Neural-network predictions for materials that may not exist (not first-principles results).

Calculations on Mg2(AsO3)F in Pnma with ML-r²SCAN yield a Fröhlich coupling constant α for holes of 5.7.